Values estimated by a neural network (not simulated directly).

With ML-DFT-r2SCAN, we obtain for Mg₂Ni₃Si in Cmmm a crystallographic density D_x of 5.52 g/cc. Calculations on Zn8As2Bi in P4/mmm with ML-DFT-r2SCAN yield a −ε_1/ε_2 at 633 nm of 0.19. With ML-DFT-r2SCAN, we obtain for Nb9In3C2 in P-3m1 a spectral extent of optical hyperbolicity of 0.000 eV. With ML-DFT-r2SCAN, we obtain for RaAlSi₅O₂N₇ in P1 a total intensity of the IR-active modes of 17412 km/mol. Calculations on Sc3Ni2PtGa3 in P-62m with ML-DFT-r2SCAN yield a position of the reflectivity dip of 637 nm. Calculations on ZrYC in P-62m with ML-DFT-r2SCAN yield an elastic anisotropy index Aᵁ of 0.34. With ML-r2SCAN+rVV10, we obtain for HgSc2Te4 in I-4 an elastic tensor component C33 of 43 GPa. Calculations on CaLaSbTe in P21/c with ML-r2SCAN+rVV10 yield an electron density-of-states effective mass of 0.67 m_e. Calculations on FrPbLuCl6 in P312 with ML-r2SCAN+U+rVV10 shifted to the HSE06 gap yield a c-axis refractive index at 589 nm of 1.75. With ML-DFT-r2SCAN, we obtain for EuBi₅ in P2₁/m an imaginary part of the interband dielectric function at 1.25 eV of 46.5. With ML-r2SCAN+rVV10, we obtain for LiZnIn7Te8 in R3m (at 300 K) a κ_L at 100 nm grain size of 1.48 W/(m·K). Calculations on KBaI₂Br in Cmcm with ML-r2SCAN + SOC yield a CB spin-splitting coefficient α of 0.0000 eV Å. With ML-DFT-r2SCAN, we obtain for Pd₅Nb₁₉P₁₂ in P-62m an average sound velocity of 3.61 km/s. Calculations on Rb₃KTe₂O₈ in P-3m1 with ML-r2SCAN shifted to the HSE06 gap yield a static refractive index n(0) of 1.65. With ML-r2SCAN+rVV10, we obtain for TiSe₂(0001) (P-3m1)/InSb(110) (F-43m) an interface dipole of 0.92 eV. With ML-DFT-r2SCAN, we obtain for Ag₃Se₂ in I4/mmm a F_vib(1000 K) of -553 meV/atom. Calculations on RbSrMgSeP in Cmc2₁ with ML-r2SCAN and r2SCAN+rVV10 yield an ε_ionic of 4.9. With ML-DFT-r2SCAN, we obtain for Sm4Ti3Zn2Ga7Au2 in C2/m a Pugh's ratio B/G of 1.70. Calculations on SrSi₂B₂O₈ in P-1 with ML-DFT-r2SCAN yield a normal-incidence reflectance below the band gap of 0.0673. With ML-DFT-r2SCAN, we obtain for Sr₂IrTeGe₄ in Amm2 an imaginary part of the interband dielectric function at 1.5 eV of 14.2. With ML-DFT-r2SCAN, we obtain for Ni₅V₃ in Cmmm an imaginary part of the interband dielectric function at 1.25 eV of 42.7. Calculations on Pd3Te2Al2 in C2/m with ML-DFT-r2SCAN yield a minimum unscreened plasma energy over polarizations of 2.42 eV. Calculations on Sc₅AsP₄ in I4/m with ML-DFT-r2SCAN yield a lowest bulk plasmon energy of 16.7 eV. Calculations on AcCa₂VN₄ in Pmn2₁ with ML-DFT-r2SCAN yield a crystallographic density D_x of 5.02 g/cc. With ML-DFT-r2SCAN, we obtain for a (01-15)-oriented Ta₂O₃F₃ surface in R-3m a half the trace of the surface stress tensor (tensile positive) of 0.40 N/m. Calculations on Sb₂Ni₂Co₆Sn₁₁Te₁₁ in P-1 with ML-DFT-r2SCAN yield a max. atomic moment of 0.53 Bohr magnetons. With ML-DFT-r2SCAN, we obtain for Ba₄GaSn in P-1 a total density of states (TDOS) at E_F of 0.324 per eV per atom. Calculations on Ba₂GaCrSe₅ in P4₂/mnm with ML-r2SCAN+rVV10 yield a predicted lowest direct bandgap of 1.07 eV. Calculations on Ba2(AsF6)(HF2)F2 in P-1 with ML-r2SCAN+rVV10 shifted to the HSE06 gap yield a predicted absorption onset relative to the band gap of 0.290 eV. Calculations on Mn₃CuP₂H₂O₁₀ in C2/m with ML-r2SCAN+U and HSE06 yield an infrared intensity I_IR of the strongest IR-active phonon of 2951 km/mol. Calculations on Ti6ZnNi11IrPd5 in Amm2 with ML-DFT-r2SCAN yield a degree of spin polarisation at the Fermi energy of -30 %. With ML-r2SCAN+rVV10, we obtain for a-GaSiN (atomic ratio Ga:Si:N = 35:26:39, mass density 2.021 g cm⁻³) (remark: a learned potential made the glass; the potential biases the coordination) an average coordination number of 3.7.